A S monovacancy in Na<sub>2</sub>CdSiS<sub>4</sub> (Pmn2<sub>1</sub>) was studied in ML-DD-RSH-CAM (remark: further charges may be stable), where its transition level above valence band (0/-1) equals 4.07 eV.
BaSrLi<sub>8</sub>As<sub>4</sub> (P2<sub>1</sub>) was studied in ML-GGA-PBEsol, where its bulk modulus equals 35.9 GPa.
LaGeTaO6 (P312) was studied in ML-r²SCAN, where its hole mass equals 3.22 m_e.
Within ML-r²SCAN, crystalline TaZrN2 on amorphous Al2O3 (remark: a learned potential made the glass) is found to have a unrelaxed work of separation of 1.06 J/m².
Within ML-RPBE, the (1 0 0) surface plane of Mo<sub>3</sub>InO (Pm-3m) is found to have an adsorption energy of H by RPBE of -0.43 eV.
Within ML-r2SCAN+rVV10, Ca<sub>3</sub>MgTe<sub>4</sub> (Pm) is found to have a hole mass of 0.71 m_e.
Within ML-r²SCAN, YPaZr<sub>2</sub>O<sub>8</sub> (I4/mmm) is found to have a mean electron effective mass of 4.3 m_e.
Within ML-r2SCAN+rVV10, Bi(0001) on NiSi2(110) (fluorite structure) (remark: this method failed a lab check) is found to have a work of separation of 0.74 J/m².
Within ML-HSE06 + SOC, In0.625Ga0.375As0.5625Sb0.4375/Al0.25Ga0.75Sb on GaAs0.1875Sb0.8125(001) (remark: this method failed a lab check) is found to have a hole barrier from the first layer into the second of -0.16 eV.
Zr<sub>2</sub>Sc<sub>5</sub>Ga<sub>8</sub>Pd<sub>5</sub> (P4/mmm) was studied in ML-r²SCAN, where its formation energy equals -0.78 eV/atom.
P2/c LuTaO4(11-1) on Fd-3m Ge(110), fit 3 was studied in ML-r2SCAN+rVV10 with HSE06 band edges, where its valence offset (film less substrate) equals -4.28 eV.
Within ML-r2SCAN+U on a learned potential's paths, Sn vacancy (V<sub>Sn</sub>) diffusion in MnSnTeO<sub>6</sub> (P-31c) (ion charge: 2, path: the easiest) is found to have a migration barrier of 2.51 eV.